Approximate values from a learned model for possibly hypothetical materials (not calculations)

We ran ML-r2SCAN meta-GGA on YFe2GeO in P4/mmm and found that its width of the hyperbolic region is 0.000 eV.

We ran ML-r2SCAN meta-GGA on Ca6AlGa4Fe6Pt in P-4m2 and found that its width of the hyperbolic region is 0.000 eV.

We ran ML-r2SCAN meta-GGA on HfY2Si2 in P4/mbm, tetragonal and found that its width of the hyperbolic region is 0.000 eV.

We ran ML-r2SCAN meta-GGA on Fe5Zn2Ir in I4/mmm, tetragonal and found that its width of the hyperbolic region is 0.000 eV.

When Nb5FeCoMo3 in P6_3/m, hexagonal is calculated with ML-r2SCAN meta-GGA, the width of the hyperbolic region is 0.000 eV.

When La14Y2Al36As21Ru3 in P-4m2, tetragonal is calculated with ML-r2SCAN meta-GGA, the width of the hyperbolic region is 0.000 eV.

We ran ML-r2SCAN meta-GGA on Sr5Fe9P7 in P-6, hexagonal and found that its width of the hyperbolic region is 0.000 eV.

We ran ML-r2SCAN meta-GGA on SrAg6Ga2 in P4/mmm and found that its width of the hyperbolic region is 0.000 eV.

When La5Sn4 in Pnma, orthorhombic is calculated with ML-r2SCAN meta-GGA, the width of the hyperbolic region is 0.000 eV.

When Ag2Zn in Pnma, orthorhombic is calculated with ML-r2SCAN meta-GGA, the width of the hyperbolic region is 0.000 eV.

We ran ML-r2SCAN meta-GGA on V7Ni3Ir21Rh in P6_3/mmc, hexagonal and found that its width of the hyperbolic region is 0.000 eV.

When Hf6Al2InGe7Rh3 in P3m1, trigonal is calculated with ML-r2SCAN meta-GGA, the width of the hyperbolic region is 0.000 eV.